an ML model of the study of adsorption in HSE06 (starting from r2SCAN's structures) predicts that the (110) surface of orthorhombic Cu2O5Tm2 (space group Pna21, orthorhombic) has a ΔE_F* (HSE06) of -0.29 eV.